{"compound": "tetragonal LaRh₂InGa", "space_group": "P4/nmm", "method": "ML-r²SCAN", "plasma frequency [eV]": 3.86}
{"compound": "Bi2Sn2As2P", "space_group": "C2/m", "method": "ML-r2SCAN+rVV10", "plasma frequency [eV]": 4.34}
{"compound": "tetragonal LiCuAl₄", "space_group": "P4/mmm", "method": "ML-r²SCAN", "plasma energy in r2SCAN [eV]": 5.95}
{"compound": "orthorhombic Ti₂Co₂Ni", "space_group": "Immm", "method": "ML-r²SCAN", "plasma frequency [eV]": 3.43}
{"compound": "trigonal HfNb₃O₂C₂", "space_group": "P3m1", "method": "ML-r²SCAN", "plasma frequency [eV]": 4.30}
{"compound": "orthorhombic Hf₃Zr₉CuAg₃O₄", "space_group": "Fmmm", "method": "ML-r²SCAN", "plasma frequency [eV]": 2.50}
{"compound": "MgHf2C", "space_group": "R3m", "method": "ML-r²SCAN", "plasma frequency [eV]": 3.70}
{"compound": "tetragonal Sc₅Au₄Si", "space_group": "P4/mmm", "method": "ML-r²SCAN", "plasma frequency [eV]": 4.38}
{"compound": "rhombohedral Cu₃ZnS₈", "space_group": "R3̄", "method": "ML-r²SCAN", "plasma frequency [eV]": 3.52}
{"compound": "monoclinic Nd₂MgInIr", "space_group": "Pm", "method": "ML-r²SCAN", "plasma frequency [eV]": 2.93}
{"compound": "tetragonal Ti₄Co₄Pt₅", "space_group": "I4/m", "method": "ML-r²SCAN", "plasma frequency [eV]": 2.51}
{"compound": "Y3Al3In2Os5Pd2", "space_group": "P-6m2", "method": "ML-r²SCAN", "plasma frequency [eV]": 2.88}
{"compound": "SrIr2CuGa4", "space_group": "R-3m", "method": "ML-r²SCAN", "plasma frequency [eV]": 4.84}
{"compound": "tetragonal FePd₃Au₂", "space_group": "P4₂/mmc", "method": "ML-r²SCAN", "plasma frequency [eV]": 5.41}
{"compound": "monoclinic Mg₂AuIn₆", "space_group": "C2/m", "method": "ML-r²SCAN", "plasma frequency [eV]": 6.67}
{"compound": "tetragonal ErPt₄C₄", "space_group": "I4/m", "method": "ML-r²SCAN", "plasma frequency [eV]": 3.65}
{"compound": "rhombohedral Ti₂Cu₃Al", "space_group": "R3̄m", "method": "ML-r²SCAN", "plasma frequency [eV]": 4.21}
{"compound": "hexagonal ScMg₆Ge₆", "space_group": "P6/mmm", "method": "ML-r²SCAN", "plasma frequency [eV]": 4.38}
{"compound": "trigonal MgNb₆Se₈", "space_group": "P3̄", "method": "ML-r2SCAN+rVV10, from the Fermi surface", "mean plasma frequency [eV]": 1.95}
{"compound": "Sc6Rh5Cu", "space_group": "Immm", "method": "ML-r²SCAN", "plasma frequency [eV]": 4.22}
{"compound": "orthorhombic SrSi₈Ge₄Rh₃", "space_group": "Amm2", "method": "ML-r²SCAN", "plasma frequency [eV]": 2.99}
{"compound": "YZrRu4Pt6W2", "space_group": "P-3m1", "method": "ML-r²SCAN", "plasma frequency [eV]": 3.51}
{"compound": "monoclinic CoNb₃As₈", "space_group": "P2/m", "method": "ML-r²SCAN", "plasma frequency [eV]": 2.36}
{"compound": "monoclinic Ti₃Cu₂Au₂Sb₄", "space_group": "Pm", "method": "ML-r²SCAN", "plasma frequency [eV]": 1.31}